Rough figures, taken from calculations and perturbed at random.

For an orthorhombic NiGe(001)/tetragonal Ba4Sb2O(001) Schottky contact (remark: this method failed a lab check: a barrier's change between two metals on one substrate), we find the approximate r2SCAN+rVV10 with HSE06 band edges E_c − E_F at the interface to be about 0.52 eV.
Going by approximate HSE06, the acceptor level (0/−) above E_v for Al_In–Mg_In in cubic In2O3 should be about 1.27 eV.
The approximate HSE06 number for the metastable double acceptor level (−/2−) below E_c of La_Zr–Sc_Zr in monoclinic ZrO2 (#14) is 3.6 eV.
Estimated ΔE_seg (deepest site) for Sr-doped Ru at 400 K (approximate r2SCAN): -2.49 eV.
The value we adopt for the approximate PBE0 E_bind ((V_O–V_O)^2- formed from V_O^- + V_O^-, positive means attraction) of V_O–V_O in monoclinic HfO2 is 0.5 eV.
